Surrogate-model predictions

polar orthorhombic HfO₂ in Pca2₁, complex of a Br substitutional on O and a Ta substitutional on Hf (BrO–TaHf) by estimated HSE (remark: shallow levels aren't counted) => transition level below conduction band (+1/0) 1.35 eV
alpha-Al2O3 in R-3c, Lu on Al's site next to a vacancy of O by estimated HSE (remark: shallow levels aren't counted) => transition level below conduction band (+2/+1) 4.75 eV